# Estimates from a network trained on simulations for materials that may not exist (not first-principles results)

Within ML-r²SCAN+rVV10 with HSE06 band edges, P4mm BaTiO3(100) covered by Cmcm ZrGe2(010) (remark: this method failed a lab check) is found to have an n-type Schottky barrier height of 0.15 eV.
Within ML-r²SCAN+rVV10 with HSE06 band edges, P4/nmm WO3(001) covered by Pm-3m YPt3(100) (remark: this method failed a lab check) is found to have an n-type Schottky barrier height of -0.83 eV.
Within ML-r²SCAN+rVV10 with HSE06 band edges, P21/c La2SiO5(100) covered by Cmcm Hf3AlN(001) (remark: this method failed a lab check) is found to have an n-type Schottky barrier height of 1.50 eV.
Within ML-r²SCAN+rVV10 with HSE06 band edges, P42/mnm MgSb2O6(101) covered by Pm-3m PrCd(110) (remark: this method failed a lab check; 4f levels left out) is found to have an n-type Schottky barrier height of -0.24 eV.
Within ML-r²SCAN+rVV10 with HSE06 band edges, Pnnm CuSe2(010) on R-3m RbLaS2(10-14) (remark: this method failed a lab check) is found to have an n-type Schottky barrier height of 2.57 eV.
Within ML-r²SCAN+rVV10 with HSE06 band edges, Pnna GeAsSe(001) covered by Pm-3m ScPt(110) (remark: this method failed a lab check) is found to have an n-type Schottky barrier height of 0.98 eV.
Fm-3m Na2Se(111) covered by Cmcm TiSi2(021) was studied in ML-r²SCAN+rVV10 with HSE06 band edges (remark: this method failed a lab check), where its n-type Schottky barrier height equals 1.70 eV.
P63/m Ba4Ta2O9(0001) covered by P-62m TaN(10-11) was studied in ML-r²SCAN+rVV10 with HSE06 band edges (remark: this method failed a lab check), where its n-type Schottky barrier height equals 3.04 eV.
I-42d AgInTe2(001) covered by Fd-3m LiGa(110) was studied in ML-r²SCAN+rVV10 with HSE06 band edges (remark: this method failed a lab check), where its n-type Schottky barrier height equals 0.25 eV.
Pm-3m TiRu(100) on Fm-3m BaS(100) was studied in ML-r²SCAN+rVV10 with HSE06 band edges (remark: this method failed a lab check), where its n-type Schottky barrier height equals 0.31 eV.
I23 Bi12SiO20(100) covered by P42/mnm IrO2(110) was studied in ML-r²SCAN+rVV10 with HSE06 band edges (remark: this method failed a lab check), where its n-type Schottky barrier height equals 1.64 eV.
Fd-3m ZrMo2(110) on F-43m CdSe(111)A was studied in ML-r²SCAN+rVV10 with HSE06 band edges (remark: this method failed a lab check), where its n-type Schottky barrier height equals -0.07 eV.